Compound  Symmetry  System  Theory  Adsorption energy of atomic oxygen at the GGA-RPBE level [eV]
TiPoO4  Cc  (010) surface  ML-RPBE  2.94